Surrogate-model predictions

Formula; System; Functional; Remark; Result
Hf0.5Zr0.5O2 in hafnia's polar orthorhombic form, with Hf and Zr in alternate (001) planes; nearest-neighbor pair of phosphorus in place of one zirconium atom and substitutional nitrogen on the oxygen sublattice; ML-predicted HSE06; -; binding energy (positive if they attract) (N_O(+5) + P_Zr(+1) → N_O–P_Zr(+6)) 1.53 eV
α-Al2O3; substitutional titanium on the aluminum sublattice beside a Nb_Al substitution; surrogate HSE06; shallow levels aren't counted; transition level above valence band (+1/0) 4.89 eV